Predictions of a model fitted to DFT for known or invented materials (not simulated directly):

According to ML-r²SCAN on a learned potential's paths, S vacancy diffusion in tetragonal TiZrS2 (space group P4/mmm) (path: the easiest) has a migration energy ΔE_m of 1.56 eV.
At the ML-r²SCAN on a learned potential's paths level, N vacancy diffusion in hexagonal W5N6 (space group P63/mcm) (path: the easiest) shows a migration energy ΔE_m of 3.93 eV.
According to ML-r²SCAN on a learned potential's paths, Ni vacancy diffusion in tetragonal SnNi2O4 (space group P4122) (ion charge: 2, path: the easiest) has a migration energy ΔE_m of 0.80 eV.
According to ML-r²SCAN on a learned potential's paths, N vacancy diffusion in hexagonal Re5N6 (space group P63/mcm) (path: the easiest) has a migration energy ΔE_m of 3.54 eV.